Machine-learning estimates, not calculations

When I4/mmm HfH2(101) on Fm-3m LiF(100) is calculated with ML-predicted r2SCAN+rVV10 (remark: this method failed a lab check: work of separation), the work of separation per unit area is 0.53 J m⁻².

We ran ML-predicted r2SCAN+rVV10 on Sr4As2O(001) (I4/mmm) with an YNi2(110) (Fd-3m) overlayer (remark: this method failed a lab check: work of separation) and found that its work of separation per unit area is 1.56 J m⁻².

We ran ML-predicted r2SCAN+rVV10 on BiSe2(10-1) (C2/m) with a MoGe2(100) (Pnma) overlayer (remark: this method failed a lab check: work of separation) and found that its work of separation per unit area is 1.61 J m⁻².

We ran ML-predicted r2SCAN+rVV10 on NbRh3(110) (Pm-3m) with a HfB12(110) (Fm-3m) overlayer and found that its work of separation per unit area is 5.12 J m⁻².